# Approximate values from a learned model for real and hypothetical materials (not calculations)

| formula | space group | method | estimated electronic band gap [eV] |
|---|---|---|---|
| Sr2PdF6 | Cmce | ML-r2SCAN+rVV10 | 2.2 |